ML-r²SCAN+rVV10 predicts that single-layer MoSSe (S side down)/WSi$_2$ (110) has a W$_{ad}$ (unrelaxed) of 1.08 J/m².

ML-r²SCAN+rVV10 gives a-(Ta$_2$O$_5$)$_{0.681}$(CaO)$_{0.319}$ (remark: a learned potential made the glass) a density of 7.06 g/cm^3.

ML-r²SCAN+rVV10 predicts that C$_{14}$H$_{12}$Cl$_2$O$_2$ [C2/c, no. 15] has an effective mass (holes) of 6.2 m_e.

ML-r²SCAN+rVV10 with HSE06 band edges predicts that SrF$_2$ (111)/BaCO$_3$ (100) has an E$_v$(SrF$_2$) - E$_v$(BaCO$_3$) of -2.53 eV.

ML-r2SCAN gives ordered CdSb$_{0.125}$As$_{0.875}$ [Cmc2$_1$, no. 36] an orientation-averaged linear expansion coefficient α(300 K) of 8.0 10⁻⁶/K.

ML-r2SCAN predicts that RbKZrBr$_6$ [P-31c, no. 163] has a high-frequency dielectric constant of 2.90.

ML-r2SCAN predicts that Fe$_2$GeIrAu$_7$ [Cc, no. 9] has a plasma frequency ω$_p$ of 3.32 eV.

ML-r2SCAN gives Y$_2$GaGe$_5$ [Cmcm, no. 63] a bulk modulus K of 77 GPa.